These calculated values have been blurred a little, so none is exact

formula & symmetry & case & functional & energy barrier for migration along [0 0 1] [eV] \\
\hline
tetragonal ZrSiO$_4$ & I4$_1$/amd, tetragonal & interstitial Pt diffusion, zircon-type, charge state 0 & approximate r2SCAN & 0.96 \\